Estimates, from a fitted model

Columns: ML-estimated atomic volume [Å³]; ML-estimated Debye temperature θ_D [K]; ML-estimated highest phonon frequency [cm⁻¹]
Cd<sub>2</sub>Zn<sub>2</sub>SF<sub>6</sub>, 13.98 296 531
Ba<sub>0.9</sub>Mn<sub>0.1</sub>PSe<sub>3</sub>, 28.5 172 463
PtTlSnAu, 21.0 159 168
PbGaFeO<sub>3</sub>F<sub>2</sub>, 12.80 332 736
CsEuSbS3 [P21/c], 30.6 176 321
La<sub>5</sub>P<sub>3</sub>, 27.8 250 252
La<sub>6</sub>Te<sub>6</sub>P<sub>17</sub>, 23.8 283 404
LaGePd2, 20.1 208 193
Sr2TbP2IrO10, 13.17 386 1095
PrSbPd, 23.8 228 174
As<sub>5</sub>BrO<sub>7</sub>, 17.11 240 804
Ni<sub>0.95</sub>Co<sub>1.05</sub>B, 8.77 543 598
Ca<sub>3</sub>CdPtO<sub>6</sub> [R-3c], 12.80 406 629
Na2SrZrSi2O7F2, 13.28 490 1035
Li<sub>3</sub>Eu<sub>3</sub>S<sub>14</sub>As<sub>3</sub>Se<sub>2</sub>, 22.5 237 465
BiTl2O4F, 14.44 224 587
Na<sub>2</sub>H<sub>3</sub>C<sub>6</sub>S<sub>7</sub>N<sub>3</sub>, 16.38 235 2929
Ca<sub>0.98</sub>Sr<sub>0.02</sub>P<sub>4</sub>Cu<sub>3</sub>O<sub>12</sub>, 12.26 422 1186
Sm<sub>2</sub>Co<sub>2</sub>SiC, 17.29 330 655
BH12C2F3N2, 8.47 308 3285
Fe<sub>6</sub>Ge<sub>4</sub>N, 12.14 397 491
Rb<sub>2</sub>CsMnO<sub>4</sub>, 21.2 202 789
SrAg<sub>2</sub>Nb<sub>2</sub>O<sub>7</sub>, 13.46 370 821
Ba<sub>2</sub>Nd<sub>2</sub>Ti<sub>2</sub>Ni<sub>2</sub>O<sub>11</sub>, 12.66 447 790